MgMnPdS$_4$ in Imma | ML-r²SCAN+U | E$_{form}$: -0.83 eV/atom